ML estimates (not simulated directly):

According to ML-r²SCAN+rVV10, a Ca4Te3S(201) slab (#65) has an ionization potential of 4.74 eV.

According to ML-r2SCAN meta-GGA, Ce6TiS4N4 (P63mc) has an energy of formation of -2.08 eV per atom.

According to ML-r²SCAN, from the Fermi surface, CoAlB (Pnma) has a mean plasma frequency of 3.78 eV.

According to ML-r2SCAN meta-GGA, Al2Ge2O7 (#10) has an electronic permittivity of 3.11.

At the ML-r2SCAN meta-GGA level, HfTaBC (#63) shows a plasma frequency of 3.83 eV.

At the ML-r2SCAN meta-GGA level, W5Si3 on GaN(0001) shows an interface energy of 1.95 J/m².

According to ML-r²SCAN+rVV10, Cs10Sn3Sb9As (#14) has a hole mass of 3.5 m_e.

At the ML-HSE06 + spin-orbit coupling level, the indium phosphide/In0.4375Al0.5625As heterojunction, coherently strained to (001)-oriented AlAs0.125Sb0.875 (remark: this method failed a lab check) shows an electron barrier from the first layer into the second of 0.25 eV.

According to ML-HSE06+D3, Mg5SeS4 (#160) has an energy of formation of -1.57 eV per atom.

According to ML-r²SCAN+rVV10 with HSE06 band edges, a Sn-for-Sb substitution in Sb2Se3 (antimony triselenide) (#12) (in the growth that favours it most) (remark: further charges may be stable) has a formation energy with Fermi level in mid gap of 0.24 eV.

At the ML-r2SCAN meta-GGA level, Te54Si39Ga7 glass (remark: a learned potential made the glass) shows a static dielectric constant of 11.5.

According to ML-r2SCAN meta-GGA, potassium zirconium titanium nitride (K4Zr3Ti9N16) (#6) has an energy of formation of -1.60 eV per atom.

At the ML-HSE06 + spin-orbit coupling level, the Zn0.4375Cd0.5625Se/Cd0.125Mg0.875S0.3125Se0.6875 heterojunction, coherently strained to (001)-oriented Zn0.25Cd0.3125Mg0.4375S0.75Se0.25 (remark: this method failed a lab check) shows a hole barrier from the first layer into the second of 0.89 eV.

At the ML-r2SCAN meta-GGA level, MnIn2IO8 (#65) shows a mean electron mass of 0.93 electron masses.

At the ML model of the study of a defect (r²SCAN, against HSE06's band edges) level, a H interstitial in aluminum tin oxide (Al4SnO7) (#31) (remark: further charges may be stable) shows a defect's formation energy in mid-gap, under the growth that favours it of 1.05 eV.

According to ML-r2SCAN meta-GGA, Hf3Mg2ZrNb2 intermetallic (#71) has a predicted band gap of 0.00 eV.